## RhAg$_{12}$Cu$_{6}$ intermetallic (#69)
ML-r2SCAN meta-GGA results
ħω_p: 5.76 eV

## barium gallium oxide Ba$_{4}$Ga$_{2}$O$_{7}$ (#14), neutral O vacancy defect, O-rich conditions
ML-r2SCAN meta-GGA results
formation enthalpy: 4.42 eV

## Ce$_{3}$YB$_{12}$W$_{2}$ (#38)
ML-r2SCAN meta-GGA results
ρ(300 K): 32.5 μΩ·cm

## Rb4Nb2S7 (C2/c)
ML-r2SCAN+rVV10 results
G: 8.0 GPa

## bilayer NbTe2Br2
ML-r2SCAN+rVV10 results
remark: this method failed a lab check
energy per unit area required to separate the layers: 0.239 J m-2

## strontium lanthanum phosphide SrLa$_{2}$P$_{2}$ (#123), (102) face
ML-r2SCAN meta-GGA results
E$_{surf}$: 0.68 J m-2

## antimony oxysulfide (Sb$_{2}$OS$_{2}$) (#36)
ML-r2SCAN+rVV10 results
m$_{h}$*: 0.51 mₑ

## a-H$_{0.62}$Ta$_{0.21}$Si$_{0.1}$O$_{0.07}$ (ρ = 1.895 g/cm³)
ML-r2SCAN+rVV10 results
remark: a learned potential made the glass
E-modulus: 85 GPa